Estimates, from a fitted model

# ML-estimated formation enthalpy [eV per atom]; ML-estimated thermal conductivity κ [W/m·K]; ML-estimated shear modulus μ [GPa]; ML-estimated hardness [GPa]
LiCaSb, -1.03, 2.97, 31, 2.83
Rb4SiS4, -1.40, 0.65, 7.8, 0.91
H2Cu, 0.13, 5.9, 28, 2.70
Tb2SnGe2PbO10, -2.50, 1.41, 48, 6.2
SbBr (P4_2/ncm, No. 138), -0.40, 1.08, 7.8, 0.75
CuPO5.5K1.2Na2.8, -2.08, 1.88, 24, 3.78
InBi25S39, -0.32, 0.77, 19, 1.25
K2NaLuCl6, -2.42, 1.17, 11, 0.62
PdB2Mo2, -0.42, 24.2, 140, 14.9
Li2Zr6Sb6C2O25, -2.49, 1.35, 35, 5.2
Li2Si2O4, -2.82, 6.6, 49, 7.0
B2Ir (I4/mcm, No. 140), -0.15, 34.5, 110, 20.3
YbBiO3 (P6_3/mmc, No. 194), -2.57, 2.46, 50, 6.1
AgH2IO, -0.65, 0.60, 7.2, 0.77
BaCrOs3O10, -1.67, 4.25, 67, 8.9
Mo1.32Pt0.68, -0.20, 20.5, 110, 7.2